Surrogate-model predictions for known or invented materials (not calculations).

Calculations on a GaLa2As(111) slab (space group Cmcm) with ML-r2SCAN yield a work function of 3.09 eV.

With ML-r2SCAN, we obtain for the GaP (110)–Ca3Au interface an interface energy of -1.00 J/m².

With ML-HSE06, we obtain for UMgPrBaO6 (space group Pc) (remark: 4f levels left out) a predicted band gap of 3.93 eV.

With ML-r2SCAN, we obtain for amorphous Bi67Pb21Ti12 oxide (remark: a learned potential made the glass) a static dielectric constant of 24.3.